# A fitted model's guesses for known or invented materials

When the interface of Ge0.1875Si0.8125 with Ge0.65625Si0.34375 grown on GaAs(110) is calculated with ML-HSE06 + spin-orbit coupling (remark: this method failed a lab check), the conduction-band edge of the second layer above that of the first layer is 0.30 eV. When La2Rh3PtO4 (P-4m2) is calculated with ML-r2SCAN, the formation energy from the elements is -1.79 eV atom⁻¹. We ran ML-r2SCAN+rVV10 on a CsCl-type HoRh (111)/tetragonal ZnGeAs2 (100) stack (remark: this method failed a lab check) and found that its ideal work of separation (W_sep) is 2.79 J/m2. When a Rh (001) coating on HfSi (111) is calculated with ML-r2SCAN+rVV10 (remark: this method failed a lab check), the separation work is 5.16 J/m2.